At the ML-r2SCAN level, a solid solution of nitrogen in aluminum at a temperature of 650 K shows a free energy change per solute atom on segregation from the bulk to grain boundaries of -0.34 eV.
According to ML-r2SCAN, B in Mo at 700 K has a free energy change per solute atom on segregation from the bulk to grain boundaries of -2.93 eV.
At the ML-r2SCAN level, a solid solution of thallium in copper at a temperature of 900 K shows a free energy change per solute atom on segregation from the bulk to grain boundaries of -0.72 eV.
At the ML-r2SCAN level, Rh in Cu at 700 K shows a free energy change per solute atom on segregation from the bulk to grain boundaries of -0.13 eV.
According to ML-r2SCAN, a solid solution of barium in palladium at a temperature of 400 K has a free energy change per solute atom on segregation from the bulk to grain boundaries of -1.51 eV.
At the ML-r2SCAN level, a solid solution of chromium in silver at a temperature of 550 K shows a free energy change per solute atom on segregation from the bulk to grain boundaries of -0.04 eV.
According to ML-r2SCAN, Bi in Mo at 850 K has a free energy change per solute atom on segregation from the bulk to grain boundaries of -1.60 eV.
At the ML-r2SCAN level, a solid solution of gold in tantalum at a temperature of 700 K shows a free energy change per solute atom on segregation from the bulk to grain boundaries of -0.53 eV.
At the ML-r2SCAN level, a solid solution of indium in gold at a temperature of 600 K shows a free energy change per solute atom on segregation from the bulk to grain boundaries of -0.25 eV.
According to ML-r2SCAN, a solid solution of yttrium in aluminum at a temperature of 900 K has a free energy change per solute atom on segregation from the bulk to grain boundaries of -0.90 eV.
According to ML-r2SCAN, a solid solution of aluminum in molybdenum at a temperature of 800 K has a free energy change per solute atom on segregation from the bulk to grain boundaries of -0.23 eV.
According to ML-r2SCAN, a solid solution of antimony in rhodium at a temperature of 650 K has a free energy change per solute atom on segregation from the bulk to grain boundaries of -0.66 eV.
At the ML-r2SCAN level, a solid solution of sulfur in copper at a temperature of 700 K shows a free energy change per solute atom on segregation from the bulk to grain boundaries of -0.96 eV.
According to ML-r2SCAN, a solid solution of gold in copper at a temperature of 550 K has a free energy change per solute atom on segregation from the bulk to grain boundaries of -0.33 eV.
According to ML-r2SCAN, a solid solution of niobium in aluminum at a temperature of 600 K has a free energy change per solute atom on segregation from the bulk to grain boundaries of -0.38 eV.
According to ML-r2SCAN, a solid solution of lead in platinum at a temperature of 850 K has a free energy change per solute atom on segregation from the bulk to grain boundaries of -0.54 eV.